Surrogate-model predictions

When rhombohedral BaTiO3(11-20) on a hexagonal InGaO3(11-20) substrate is calculated with ML-estimated r2SCAN+rVV10, the work of separation is 1.5 J/m².

We ran ML-estimated r2SCAN+rVV10 on tetragonal Pd4Se(100) on a cubic Nb3Sn(110) substrate and found that its work of separation is 5.3 J/m².